Estimated by a model fitted to DFT

formula & space group & case & theory & remark & result \\
\hline
zircon-type ZrSiO$_4$ & I4$_1$/amd & vanadium hopping between interstitial positions, +1 charge state & ML-estimated r²SCAN & - & migration barrier 0.73 eV \\
SiC & P63mc & Ba_Si with a neighbouring V_Si carrying total charge -4, 4H & ML-predicted HSE06 & - & migration energy 3.98 eV \\
α-quartz SiO2 & - & H interstitial, q = +1 & ML-HSE06 & - & long-range migration barrier 0.5 eV \\
β-Si3N4 & - & Mn on Si's site next to a vacancy of Si & ML-predicted HSE06 & shallow levels aren't counted & (-3/-4) level measured from the valence band maximum 3.65 eV \\
β-Ga2O3 & - & Mo on the Ga sublattice next to the Be-on-Ga substitution & surrogate HSE06 & - & complex binding energy with E_F at the conduction band's bottom 0.09 eV \\
zinc-blende BAs & - & mobile interstitial Cu in the 0 charge state & ML-r2SCAN & - & migration enthalpy 1.03 eV \\
HfSiO4 & I41/amd & Nb on Hf's site next to interstitial H & ML-estimated HSE06 & shallow levels aren't counted & (-1/-2) level measured from the valence band maximum 5.72 eV \\
monoclinic ZrO2 & - & La_Zr-W_Zr pair & estimated HSE06 & - & binding energy, neutral complex from neutral partners 3.19 eV \\
GaN & - & B_int [-1], wurtzite & ML-estimated r2SCAN & - & kinetic barrier to long-range diffusion 1.8 eV \\
MgO & Fm-3m & interstitial N paired with a single Ni interstitial at nearest-neighbour distance & ML-predicted HSE06 & shallow levels aren't counted & (+3/+2) level measured from the valence band maximum 1.21 eV \\
zinc-blende GaAs & F-43m & Fe interstitial beside Ge in place of one Ga atom & ML-estimated HSE06 & - & binding energy for E_F pinned at mid-gap -0.07 eV \\
silicon & - & one Ge atom in place of a host Si atom with one Cl atom in an interstitial position as its nearest neighbour & ML-predicted HSE06 & shallow levels aren't counted & ε(+1/0) above the valence band maximum 1.07 eV \\